Values estimated by a neural network for possibly hypothetical materials (not calculations)

Nb7Ta2B3C2 [C2/m] was studied in ML-r2SCAN meta-GGA, where its bulk modulus equals 241 GPa. Within ML-r2SCAN+rVV10, In2Cs4S5 [P-1] is found to have a bulk modulus of 18.7 GPa. Within ML-r2SCAN meta-GGA, Zn5TiZr6 [Cmmm] is found to have a bulk modulus of 108 GPa. Within ML-r2SCAN+rVV10, La4SbS3 [Cmmm] is found to have a bulk modulus of 76 GPa. Pd3Al2 [Pnma] was studied in ML-r2SCAN meta-GGA, where its bulk modulus equals 167 GPa. C17H15ClO3S [P2_1] was studied in ML-r2SCAN+rVV10, where its bulk modulus equals 11.5 GPa. Within ML-r2SCAN meta-GGA, AuIn3Mn4Y8C4 [P-4m2] is found to have a bulk modulus of 85 GPa. Within ML-r2SCAN meta-GGA, ordered In0.5Ga1.5SiPd9Pt2 [C222] is found to have a bulk modulus of 186 GPa. Within ML-r2SCAN meta-GGA, ZnNi2Nb [P4/mmm] is found to have a bulk modulus of 188 GPa. Within ML-r2SCAN+U, VCrF6 [R32] is found to have a bulk modulus of 45.8 GPa. InPd3Zn2 [P4/mmm] was studied in ML-r2SCAN meta-GGA, where its bulk modulus equals 146 GPa. Within ML-r2SCAN meta-GGA, PtBa2K2 [P-3m1] is found to have a bulk modulus of 9.2 GPa. Within ML-r2SCAN meta-GGA, Pt12NiMn3 [P4/mmm] is found to have a bulk modulus of 231 GPa. Within ML-r2SCAN meta-GGA, AuSbO3 [C2/m] is found to have a bulk modulus of 81 GPa. InTlSiS4 [Pnma] was studied in ML-r2SCAN+rVV10, where its bulk modulus equals 31.1 GPa. Co8TiB3 [P-3m1] was studied in ML-r2SCAN meta-GGA, where its bulk modulus equals 226 GPa.